Neural-network predictions for known or invented materials

Formula  Space group  Method  E_coh per atom [eV/atom]
Mn12Sn9Ge4Sb16Pt3  I4/mmm  ML-r²SCAN  3.30
barium lead hafnium selenide (BaPb2Hf2Se7)  Cmc2_1  ML-r²SCAN  4.56
Mg5Pd2Pt  Pbam  ML-r²SCAN  3.41
YHf4Zn5  Pna21  ML-r²SCAN  3.96
barium strontium protactinium oxide (Ba2SrPaO6)  C2/m  ML-r²SCAN  6.10
MnCoPtGe  F-43m  ML-r²SCAN  4.75
Cu3GePd4S11  I-4  ML-r²SCAN  3.70
barium copper magnesium fluoride (Ba2Cu3MgF14)  C2/c  ML-r²SCAN  4.32